Surrogate-model predictions

Calculations on Pm-3m ScPt(110) on P63/mmc Sm(0001) with ML-predicted r2SCAN+rVV10 yield a work per unit area to separate the interface into two free surfaces of 2.53 J m⁻².